Estimated by a model fitted to DFT

zircon, ZrSiO4, P-on-Si substitution as a nearest neighbour of a single C atom replacing O by estimated HSE06 => pair binding energy (C_O(+6) + P_Si(+1) → C_O–P_Si(+7)) -1.85 eV
tetragonal SrTiO3, nearest-neighbor pair of interstitial cobalt and a vacant oxygen site by surrogate HSE06 => binding energy (positive if they attract) (v_O(+2) + Co_i(+2) → v_O–Co_i(+4)) 0.01 eV
beta-Ga2O3 in C2/m, Li on Ga's site next to Sc on Ga's site by ML-predicted HSE06 => stabilization energy of the pair in Li_Ga(-1) + Sc_Ga(0) → Li_Ga–Sc_Ga(-1) 0.14 eV
germanium, C replacing a Ge atom paired with an extra, interstitial Na atom by ML-estimated HSE06 => charge-neutral pair binding energy -0.13 eV
cubic diamond (C), silicon on the carbon site paired with a C_i interstitial by surrogate HSE06 => binding energy (positive if they attract) (Fermi level at mid-gap) 1.21 eV
SiGe, ordered as zinc blende (the real alloy is random), interstitial N next to interstitial O by ML-estimated HSE06 => binding energy (positive if they attract) (between neutral defects) 0.83 eV
wurtzite BeO in P63mc, nearest-neighbour configuration of an extra F atom between lattice sites and the C-on-Be substitution by surrogate HSE06 => complex binding energy for total charge -5 -0.17 eV
bixbyite In2O3, complex of Ge in place of one In atom and a N atom at an interstitial site by surrogate HSE06 => neutral binding energy 1.25 eV
4H-SiC in P63mc, Cl_C-Re_C complex by ML-predicted HSE06 => neutral binding energy 1.14 eV
rutile GeO2 in P42/mnm, single Ga atom replacing Ge with an interstitial Ni atom as its nearest neighbour by ML-estimated HSE06 => complex binding energy for total charge 0 0.61 eV
monoclinic HfO2, 1NN complex of a single Be atom replacing Hf with Li substituting for Hf by ML-HSE06 => binding energy (positive if they attract) (Be_Hf(-2) + Li_Hf(-1) → Be_Hf–Li_Hf(-3)) 0.82 eV
wurtzite ZnO in P63mc, Cl occupying one O site paired with a single Mo atom replacing Zn at nearest-neighbour distance by surrogate HSE06 => complex binding energy, Cl_O(+1) + Mo_Zn(+2) → Cl_O–Mo_Zn(+3) -1.33 eV